In place of calculations or measurements, all entries below give a machine-learned model's estimate of what the named method would yield. Some random noise has been added.

Density functional theory with estimated r2SCAN+rVV10 puts the relaxed adhesion energy (work per area to split the interface, minimized over which surface keeps the impurity) for Pt(111)/VN(001) (rock salt structure) with 9.8 atoms of N per square nanometre between film and substrate (remark: this method has passed no lab check, and failed one on pairs that react) at 1.29 J/m2.
System: the first-neighbour pair formed by an extra F atom between lattice sites and the Hf_Mo substitutional defect in MoS2 (P63/mmc); functional: estimated HSE06; binding energy (drop in energy from two distant neutral defects to one neutral pair): about 0.67 eV.
Note that the estimated r2SCAN interfacial dopant segregation energy for the HfMo2/Si(001) interface with an extra Ag atom between lattice sites (remark: an idealized interface) is -2.4 eV.
Based on estimated r2SCAN+rVV10, the separation energy per unit area (after relaxation, impurity kept on the side that minimizes the energy) for the W(110)/TaN(110) (rock salt structure) boundary decorated with 1.2e15 F atoms per square centimetre (remark: this method has passed no lab check, and failed one on pairs that react) is estimated at 0.5 J/m2.
Note on the H_i defect as a nearest neighbour of the Ag_i defect in GaP (F-43m): binding energy (cost of moving the two defects far apart, all species neutral) with estimated HSE06 is 1.0 eV.
For the complex binding energy (sum of the two neutral formation energies minus that of the neutral pair) for F at an interstitial site adjacent to the Bi-on-Ge substitution in germanium, the estimated HSE06 value is 1.8 eV.
Estimated r2SCAN | interstitial Fe in the interfacial region of Hf5Ge3 (Mn5Si3 type)/Si(001) (remark: an idealized interface) | energy of segregation (dopant at the optimal interface site minus dopant in the semiconductor) | -2.7 eV
In estimated r2SCAN, the interface segregation energy associated with the HfH2 (relaxed from COD 2310961)/Si(111) interface with an extra S atom between lattice sites (remark: an idealized interface) is -3.0 eV.
According to estimated HSE06, the defect-defect binding energy for the nearest-neighbour pair of a single S adatom and Cr on the W sublattice in monolayer WSe2 (remark: all defects neutral) equals about 0.6 eV.
In the estimated r2SCAN description of one Au atom in an interstitial position at the interface between ScSi and Ge(110) (remark: an idealized interface), the dopant segregation energy (best interface site relative to the semiconductor interior, negative if the interface is preferred) is -3.0 eV.
For the amorphous SnO2/Si(001) heterointerface hosting interstitial O (remark: an idealized interface; a learned potential made the glass), we find the estimated r2SCAN best-site segregation energy (interface minus semiconductor interior) to be -1.27 eV.
Estimated interfacial work of separation (both surfaces relaxed, impurity retained by the one that binds it more strongly) for the interface between Au(111) and MnP-type PdSi(111) containing an amount of Cl equivalent to 1/2 ML (remark: not checked against measurements) (estimated r2SCAN): 0.1 J/m2.
With the estimated HSE06 functional, the trap binding energy (last interstitial only, all species neutral, positive if trapped) for a single N4V defect in germanium after capturing the Cl interstitial works out to about 3.1 eV.
The predicted segregation energy (final minus initial energy as the dopant leaves the semiconductor interior for the best interface site) for substitutional Te on the Si site placed at the YNi (relaxed from COD 2106095)-on-Si(001) interface (remark: an idealized interface), using estimated r2SCAN, is -1.8 eV.
